To the reader: each result here is what a machine-learned model estimates the named functional would give, not a calculation or measurement. Some random noise has been added.

For reference, the ML-predicted hybrid DFT (HSE06) total neutral-cluster binding energy for a complex of one vacancy and two In and two P on adjoining lattice sites in diamond cubic silicon (Fd-3m) is 6.39 eV.
At the ML-predicted hybrid DFT (HSE06) level, the Eb (neutral defects, positive means attraction) for the Hf_Si–B_Ge complex in zincblende Si0.5Ge0.5 (modeled as an ordered alloy) is 1.14 eV.
The ML-predicted DFT (r2SCAN) number for the segregation energy (negative when the best interface site is more stable than a site inside the semiconductor) of the H_i defect located at the Si (100)/Co (hcp) boundary (remark: an idealized interface) is -0.4 eV.
We report the ML-predicted r2SCAN+rVV10 work of separation after relaxation for the interface between Au (111) and BaWO₄ (001) containing an amount of sulfur equivalent to 0.77 ML (remark: this method failed a lab check: a work of adhesion's change between two substrates) as 0.4 J m-2.
The entry for In (101) in contact with Sr-ended SrVO₃ (001) across an interface containing boron at an areal density of 9.6 nm^-2 (remark: not checked against measurements) records the ML-predicted DFT (r2SCAN) interfacial work of separation (both surfaces relaxed, impurity retained by the one that binds it more strongly) as about 0.74 J m-2.
What does ML-predicted hybrid DFT (HSE06) give for the complex binding energy (isolated defects minus complex) for neutral defects of a cobalt interstitial defect next to a vanadium interstitial defect in A-La₂O₃? 1.7 eV.
The predicted neutral-state binding energy for the niobium-on-Mo substitution and an extra chlorine atom on the monolayer side by side in monolayer MoS₂, using ML-predicted hybrid DFT (HSE06), is 0.69 eV.
The ML-predicted DFT (r2SCAN) relaxed separation energy per unit area for the AgMg (110)/ZnTiO₃ (0001) stack with 11.3 oxygen atoms per square nanometre between the layers (remark: not checked against measurements) is about 1.0 J m-2.
The table lists the ML-predicted hybrid DFT (HSE06) trap binding energy (last interstitial only, all species neutral, positive if trapped) for a vacancy whose nearest neighbours include one B in Si with fluorine at an interstitial site attached as 2.77 eV.
